Estimated by a model fitted to DFT

estimated HSE06 predicts that C occupying one O site paired with the Sb-on-Zr substitution at nearest-neighbour distance in monoclinic ZrO2 (P21/c) (remark: shallow levels aren't counted) has a transition level above valence band (+3/-1) of 2.78 eV.
surrogate HSE06 gives the Re_Si-Mn_i complex in β-Si3N4 (remark: shallow levels aren't counted) a (0/-1) level measured from the valence band maximum of 4.03 eV.
ML-estimated HSE06 predicts that Mg at an Al site beside substitutional Mg on the Al sublattice in corundum (Al2O3) (remark: shallow levels aren't counted) has a 0/-1 level relative to the VBM of 0.9 eV.
ML-estimated HSE06 gives C occupying one O site and P occupying one O site side by side in low quartz (SiO2) (remark: shallow levels aren't counted) a +1/0 charge-state transition energy above the VBM of 3.53 eV.
ML-estimated HSE06 gives C in place of one O atom next to C on the Sn site in rutile SnO2 (P42/mnm) (remark: shallow levels aren't counted) a +6/+4 ionization level above the VBM of 0.82 eV.
ML-HSE06 gives the Ag_Ga-Sc_Ga pair in β-Ga2O3 (remark: shallow levels aren't counted) a thermodynamic charge transition level (+1/0) from the valence band of 0.62 eV.
ML-predicted HSE06 predicts that a vacant Hf site and a single Sc atom replacing Hf on neighbouring sites in Hf0.5Zr0.5O2 in hafnia's polar orthorhombic form, with Hf and Zr in alternate (001) planes (remark: shallow levels aren't counted) has a thermodynamic charge transition level (-3/-5) from the valence band of 2.15 eV.
surrogate HSE06 gives Hf occupying one In site and the Zn_i defect on neighbouring sites in crystalline InGaZnO4, with Ga and Zn ordered in rows (remark: shallow levels aren't counted) a E(+3/+1) − E_VBM of 2.56 eV.